Estimates for ideal, clean interfaces

ML-estimated r2SCAN+rVV10 gives HfN (100) on an InGaSb2 (001) [zincblende (100)] substrate (remark: this method failed a lab check: work of separation) a work of separation of 1.5 J/m². ML-estimated r2SCAN+rVV10 gives a film of In (101) on ZnF2 (110) (rutile structure) (remark: this method failed a lab check: a work of adhesion's change between two substrates) a work of separation of 0.5 J/m². ML-estimated r2SCAN+rVV10 predicts that FeSi2 (010) on a rhombohedral CuAlO2 (01-12) substrate has a work of separation of 1 J/m². ML-estimated r2SCAN+rVV10 gives ScAl3 (110) on a hexagonal C (0001) substrate a work of separation of 0.5 J/m². ML-estimated r2SCAN+rVV10 gives TaRu (101) on a TaB (111) substrate a work of separation of 5.2 J/m². ML-estimated r2SCAN+rVV10 predicts that ScRh3 (100) on a Ge (100) substrate (remark: this method failed a lab check: work of separation) has a work of separation of 4.4 J/m². ML-estimated r2SCAN+rVV10 gives Ta2C (0001) on a TmMg (100) substrate a work of separation of 3.2 J/m². ML-estimated r2SCAN+rVV10 predicts that Ac (111) on a ZrRu (110) substrate has a work of separation of 2.5 J/m². ML-estimated r2SCAN+rVV10 gives Fd-3m Bi2Ru2O7(110) on Fm-3m Rb2TeCl6(110) (remark: this method failed a lab check: work of separation) a work of separation of 0.6 J/m². ML-estimated r2SCAN+rVV10 predicts that Cmc21 Zn2PN3(100) on I41/amd TiO2(101) has a work of separation of 0.7 J/m². ML-estimated r2SCAN+rVV10 predicts that I4/m Ta4N5(100) on Pnma IrGe(101) has a work of separation of 2.5 J/m². ML-estimated r2SCAN+rVV10 predicts that MoN (11-20) on a Ga (001) substrate has a work of separation of 2.3 J/m².